Machine-learning estimates, not calculations

## Hf3Si2(100) on top of Al(110)
ML-r2SCAN+rVV10 results
work of separation: 3.25 J/m²

## P63/mcm Y5Si3(0001) on P-3m1 CaMg2Bi2(0001)
ML-r2SCAN+rVV10 results
remark: this method failed a lab check: work of separation
work of separation: 2.18 J/m²

## PdHg(110) on top of Fe2O3(0001)
ML-r2SCAN+rVV10 results
remark: this method failed a lab check: work of separation
work of separation: 1.32 J/m²

## FeSn(20-21) on top of CdP2(100)
ML-r2SCAN+rVV10 results
remark: this method failed a lab check: work of separation
work of separation: 1.14 J/m²

## Ti3O(0001) on top of zinc-blende BN(110)
ML-r2SCAN+rVV10 results
remark: this method failed a lab check: work of separation
work of separation: 3.87 J/m²

## Pd7Se2(10-1) on top of SmSF(001)
ML-r2SCAN+rVV10 results
remark: this method failed a lab check: work of separation
work of separation: 1.25 J/m²

## hexagonal Co(0001) on top of Hf(10-10)
ML-r2SCAN+rVV10 results
work of separation: 4.21 J/m²

## LaScO3(001) on top of rhombohedral BaTiO3(11-20)
ML-r2SCAN+rVV10 results
work of separation: 2.79 J/m²

## HgI2(001) on top of CaGa2As2(11-20)
ML-r2SCAN+rVV10 results
work of separation: 0.31 J/m²

## Pt2Ge3(201) on top of MnPd(110)
ML-r2SCAN+rVV10 results
work of separation: 2.75 J/m²

## NbO(100) on top of WN(0001)
ML-r2SCAN+rVV10 results
work of separation: 5.34 J/m²

## Mo3Ge(100) on top of TaC(100)
ML-r2SCAN+rVV10 results
work of separation: 2.98 J/m²

## V(110) on top of rhombohedral LaAlO3(10-14)
ML-r2SCAN+rVV10 results
remark: this method failed a lab check: work of separation
work of separation: 2.27 J/m²

## film of Hf(0001) on ZrC(110) (rock salt type)
ML-r2SCAN+rVV10 results
remark: this method has passed no lab check, and failed one on pairs that react
work of separation: 4.55 J/m²

## Cmcm TaB(111) on Im-3m K(110)
ML-r2SCAN+rVV10 results
work of separation: 1.04 J/m²

## Mg2Si(111) on top of PdS2(001)
ML-r2SCAN+rVV10 results
work of separation: 0.66 J/m²